Surrogate-model predictions

{"formula": "Pm3̄m ScAl₃(111)/Pm3̄m Ti₃InN(100)", "xc": "estimated r2SCAN+rVV10", "ideal work of separation [J/m2]": 2.7}
{"formula": "P63/mmc Co(10-11) on P6422 TaSi2(10-10)", "xc": "estimated r2SCAN+rVV10", "ideal work of separation [J/m2]": 4.1}